At the ML-r2SCAN meta-GGA level, Ti6RuRh2 in Pmm2 shows a modulus of rigidity of 76 GPa.
According to ML-r2SCAN meta-GGA, CaCo4B4 in P42/n has a modulus of rigidity of 121 GPa.
According to ML-r2SCAN meta-GGA, Pd5Al in P21/c has a modulus of rigidity of 49 GPa.
At the ML-r2SCAN+rVV10 level, Sc6CoCu5 in Immm shows a modulus of rigidity of 47.3 GPa.
At the ML-r2SCAN+D4 level, BiAl2N3 in P-3m1 shows a modulus of rigidity of 65 GPa.
According to ML-r2SCAN meta-GGA, Th2Al2GaCo4Rh6 in P-42m has a modulus of rigidity of 54 GPa.
At the ML-DFT (PBEsol) level, Sr2Pd6GaP in R-3m shows a modulus of rigidity of 29.0 GPa.
According to ML-DFT (PBEsol), W3Si in Pm-3n has a modulus of rigidity of 157 GPa.
At the ML-r2SCAN+rVV10 level, CaHoO2(O2) in P-1 shows a modulus of rigidity of 50 GPa.
At the ML-r2SCAN+rVV10 level, CsHg3Zn3GeAs3Se12 in R3 shows a modulus of rigidity of 13.4 GPa.
At the ML-r2SCAN+rVV10 level, RbCaNbS4 in P21/m shows a modulus of rigidity of 10.5 GPa.
At the ML-r2SCAN meta-GGA level, Zr2Sc2SiPd3 in Aea2 shows a modulus of rigidity of 43.4 GPa.
According to ML-r2SCAN meta-GGA, SrCaPdSi3 in Cmmm has a modulus of rigidity of 44.0 GPa.
According to ML-r2SCAN+rVV10, Tl3Ho5O12 in Cm has a modulus of rigidity of 51 GPa.
At the ML-r2SCAN meta-GGA level, Ti12Ni5Pt2Au3 in C2/m shows a modulus of rigidity of 59 GPa.
According to ML-r2SCAN+rVV10, La4SnTe2S in P2/m has a modulus of rigidity of 33.1 GPa.